{"compound": "C3H9Br3As2", "space_group": "P-1", "method": "ML-HSE06", "estimated Eg [eV]": 3.50}
{"compound": "Fe3Ga", "space_group": "Pm-3n", "system": "(100) facet", "method": "ML-RPBE", "O adsorption energy (RPBE) [eV]": -0.47}
{"compound": "Nb(110) on a N-terminated MoN(11−20) substrate", "method": "ML-r2SCAN+rVV10", "remark": "this method failed a lab check", "reversible work per unit area to separate the interface into two free surfaces [J/m2]": 4.17}
{"compound": "a-HfSiOxNy (Hf:Si = 85:15, O:N = 93:7)", "method": "ML-r²SCAN", "remark": "a learned potential made the glass", "DC dielectric constant": 16.9}